Source of all values: a machine-learned model estimating the named method's output, not calculations or measurements. Some random noise has been added.

In ML-HSE06, the neutral complex binding energy associated with one Pd atom in place of a host Zr atom and a single Ru interstitial side by side in ZrO2 is 5.3 eV.
The short answer is that the ML-r2SCAN interfacial work of separation (both surfaces relaxed, impurity retained by the one that binds it more strongly) for an interface holding 6.7e14 C atoms per square centimetre between Pd(111) and CrB-type VB(111) (remark: not checked against measurements) is 3.0 J/m².
With the ML-r2SCAN+rVV10 functional, the relaxed interfacial work of separation for In(101) in contact with ScPO4(100) (zircon structure) across an interface containing a sheet density of 1.2e15 Mn atoms per cm² (remark: this method failed a lab check: a work of adhesion's change between two substrates) works out to 0.2 J/m2.
The ML-HSE06 functional places the association energy (energy released on pairing, with all species neutral) for a defect pair in SiGe, ordered as zinc blende (the real alloy is random) with the Mn_i defect next to Hf at a site normally held by Ge at about 1.8 eV.
Q: What is the ML-HSE06 pair binding strength (energy by which the neutral pair lies below its separate neutral constituents) for Ge (Fd-3m) with the Li-on-Ge substitution sitting right next to vanadium on the Ge sublattice? A: 1.9 eV.
When the nearest-neighbour pair of a single O atom replacing P and Hf substituting for Ga in zinc-blende GaP is treated with ML-HSE06, the pairing energy (isolated neutral defects minus neutral pair, positive if bound) is 1.3 eV.
Estimated binding energy of the added interstitial for the Pd_i defect bound to the P2V complex in Ge (remark: all defects neutral) (ML-HSE06): about 3.6 eV.
This section concerns Au(001) on rutile-type SiO2(110) with 0.83 ML of Cl trapped beneath the film (remark: not checked against measurements), whose relaxed separation work in ML-r2SCAN is 0.25 J/m².
Within ML-HSE06, the pair stabilization energy (energy saved by combining two neutral defects into a neutral complex) for an interstitial Cl atom directly beside the Ag_Al substitutional defect in Al2O3 (R-3c) comes to 2.26 eV.
The ML-HSE06 functional places the complex binding energy (sum of the two neutral formation energies minus that of the neutral pair) for a pair of adjacent defects in Ge comprising substitutional O and the Ag-on-Ge substitution at 1.97 eV.
Based on ML-HSE06, the complex binding energy (sum of the two neutral formation energies minus that of the neutral pair) for an extra F atom on the monolayer paired with H occupying one Mo site at nearest-neighbour distance in monolayer MoTe2 is estimated at 1.63 eV.
The pair binding energy (energy of the isolated neutral defects minus that of the neutral pair) obtained with ML-HSE06 for a pair of adjacent defects in SnO2 (P42/mnm) comprising the Al interstitial and the Bi_O substitutional defect is -0.2 eV.
